{"formula": "triclinic SrYMg2Cs4", "sg": "P1, #1", "xc": "ML-r²SCAN", "ρλ along the most favorable axis [×10⁻¹⁶ Ω m²]": 53.9}
{"formula": "Co3NiPt2", "sg": "Cmmm", "xc": "ML-r²SCAN", "abs(P(EF)) [%]": 63.4}
{"formula": "Fr3Cs4KHf4O12", "sg": "P1", "xc": "ML-r2SCAN + SOC", "conduction-band spin splitting [meV]": 0.0}
{"formula": "triclinic C18H14O4", "sg": "P-1, #2", "xc": "ML-HSE", "below-gap reflectance": 0.073}
{"formula": "Zn3Ni3Pd6Ru4Rh8", "sg": "P3m1", "xc": "ML-r²SCAN", "lowest unscreened intraband plasma energy over electric-field directions [eV]": 2.28}
{"formula": "tetragonal Ti3Pt4Bi2As2", "sg": "I-42m, #121", "xc": "ML-r²SCAN", "Fröhlich α (electrons)": 0.123}
{"formula": "WZn3", "sg": "C2/m", "xc": "ML-r²SCAN", "elastic anisotropy index Aᵁ": 0.86}
{"formula": "Re(0001) bonded to V-ended VB2(0001)", "xc": "ML-r2SCAN+rVV10", "remark": "this method failed a lab check", "adhesion work (no more than twice the surface energy of the metal) [J/m^2]": 6.0}